Estimates for ideal, clean interfaces

orthorhombic Sr2SnS4(010) covered by hexagonal CuScO2(10-10) by surrogate r2SCAN+rVV10 → separation work 0.49 J/m^2